Surrogate-model predictions

Calculations on N substituting Si and migrating via a Si vacancy, q = +2 in 4H-SiC with estimated r2SCAN yield a migration barrier of 6.81 eV.

Calculations on vanadium diffusing interstitially in polar orthorhombic HfO$_2$ (q = +1) with estimated r2SCAN yield a migration barrier of 2.4 eV.